These calculated values have been blurred a little, so none is exact

## rutile GeO2, Ga at a site normally held by Ge immediately neighbouring Al substituting for Ge
approximate HSE06 results
charge-neutral pair binding energy: 0.47 eV

## Si2N2O (space group Cmc21), vacancy left by a missing Si atom in the first coordination shell of the H interstitial
approximate HSE06 results
remark: the host may rearrange around v_Si–H_i(+1); v_Si can rearrange into a lower defect
defect-pair binding energy for v_Si(0) + H_i(+1) → v_Si–H_i(+1): 2.15 eV

## 4H-SiC, one C atom in place of a host Si atom and a single C atom replacing Si on neighbouring sites
approximate HSE06 results
binding energy (positive if they attract) (C_Si(0) + C_Si(0) → C_Si–C_Si(0)): -0.05 eV

## HfO2 (space group Pca21), N_O-Ta_Hf complex
approximate HSE06 results
binding energy (positive if they attract) (N_O(+1) + Ta_Hf(+1) → N_O–Ta_Hf(+2)): -0.11 eV

## beta-Ga2O3, Mg_Ga-Sn_Ga complex
approximate HSE06 results
energy of the +1/0 transition above the valence band top: 0.31 eV

## bixbyite Y2O3, +5 state of Ta_i
approximate r2SCAN results
remark: r2SCAN's barrier changed by -0.42 eV from the smaller supercell to the larger, so it may not be converged in the cell's size; In r2SCAN a form with the displaced host atom further from the guest, or the host further rearranged, lies up to 0.8 eV below the lowest compact form
migration energy (in all three dimensions): 1.79 eV

## wurtzite GaN, nearest-neighbor pair of the Ga vacancy and a Fe atom occupying a Ga site
approximate HSE06 results
binding energy for all-neutral constituents: 0.8 eV

## CuAu-type InGaAs2, 1NN complex of a single S atom replacing As with an empty Ga lattice site, an ordered alloy
approximate HSE06 results
remark: S_As–v_Ga(0) may not be converged
E_C − ε(0/-1): 1.02 eV

## α-quartz SiO2, fluorine atom occupying an oxygen site paired with a Mg_Si substitution
approximate HSE06 results
remark: the host may rearrange around F_O(0); the host may rearrange around Mg_Si(0)
binding energy (positive if they attract) (between neutral defects): 6.16 eV

## MgO (space group Fm-3m), Sc on the Mg site beside B on the Mg site
approximate HSE06 results
transition level above valence band (0/-1): 5.79 eV

## zircon-type HfSiO4, Si_Hf substitution
approximate HSE06 results
remark: the host may rearrange around Si_Hf(+2)
transition level for +2/+1 relative to the VBM: 0.39 eV

## bulk 2H-MoS2, Ti in place of one Mo atom next to a S vacancy
approximate HSE06 results
pair binding energy (Ti_Mo(-1) + v_S(0) → Ti_Mo–v_S(-1)): 0.53 eV

## diamond (C), C vacancy beside a Ge_C substitution
approximate HSE06 results
equilibrium binding energy at mid-gap: 5.89 eV

## hexagonal La2O3 (space group P-3m1), 1NN complex of Hf substituting for La with the O interstitial
approximate HSE06 results
remark: the host may rearrange around Hf_La–O_i(-3)
transition level above valence band (-1/-3): 4.98 eV

## sphalerite ZnTe, V_Te vacancy paired with a H_i interstitial
approximate HSE06 results
remark: v_Te–H_i can rearrange into a lower defect; v_Te can rearrange into a lower defect
binding energy in the neutral charge state: 1.52 eV

## SiGe, ordered as zinc blende (the real alloy is random), vacancy on the Ge site
approximate HSE06 results
remark: v_Ge(+1) can rearrange into a lower defect; v_Ge(0) can rearrange into a lower defect; at or just beyond a band edge in HSE06
ε(+1/0) referenced to the valence band edge: 0 eV

## zinc-blende GaAs (space group F-43m), Sn_Ga substitutional defect next to the H_i defect
approximate HSE06 results
pair binding energy at total charge 0: 0.22 eV

## c-In2O3, Ge_In-H_i complex
approximate HSE06 results
neutral-state association energy: -0.16 eV

## ZrO2 (space group P21/c), vanadium migration by the interstitial mechanism, monoclinic, charge +2, unpaired electrons: 3
approximate DFT (r2SCAN) results
migration barrier (along [1 0 1]): 2.65 eV

## Hf0.5Zr0.5O2 in hafnia's polar orthorhombic form, with Hf and Zr in alternate (001) planes, first-neighbour pair formed by Sr on the Hf sublattice and the Y_Zr substitutional defect
approximate HSE06 results
pair binding energy (Sr_Hf(0) + Y_Zr(-1) → Sr_Hf–Y_Zr(-1)): 0.1 eV

## GaSb, substitutional Ge on the Ga sublattice diffusing with a Ga vacancy in the -2 charge state, zinc-blende
approximate HSE06 results
kinetic barrier to long-range diffusion (in all three dimensions): 1.32 eV

## B3 AlAs, Si substituting for Al next to Te on the As site
approximate HSE06 results
binding energy in the neutral charge state: 0.97 eV

## silicon, interstitial C next to interstitial C
approximate HSE06 results
complex binding energy with E_F at the valence band's top: 2.18 eV

## zinc-blende GaP, N atom occupying a P site paired with a N_P substitution
approximate HSE06 results
position of the 0/-1 level above the VBM: 1.88 eV

## rhombohedral LaAlO3 (space group R-3c), Mg on Al's site next to Mg on Al's site
approximate HSE06 results
remark: the host may rearrange around Mg_Al–Mg_Al(+2)
complex binding energy for total charge +2: 0.26 eV

## theta-Al2O3 (space group C2/m), Hf_Al substitution beside hafnium at an aluminum site
approximate HSE06 results
binding energy associated with Hf_Al(0) + Hf_Al(+1) → Hf_Al–Hf_Al(+1): 0.76 eV

## wurtzite ZnO, Mg_Zn substitution paired with silicon in place of one zinc atom
approximate HSE06 results
pair binding energy for a Fermi level at mid-gap: 0.28 eV

## wurtzite AlN (space group P63mc), Ge on Al's site next to a vacancy of N
approximate HSE06 results
transition level for +1/0 relative to the VBM: 3.18 eV

## h-BN (space group P63/mmc), C on N's site next to interstitial H
approximate HSE06 results
remark: C_N–H_i(-2) is lower with its parts further apart
binding energy of the complex formed via C_N(-1) + H_i(-1) → C_N–H_i(-2): -0.89 eV

## zinc-blende InP (space group F-43m), nearest-neighbour configuration of P at a site normally held by In and Si occupying one In site
approximate HSE06 results
thermodynamic +2/+1 level above the valence band: 0.6 eV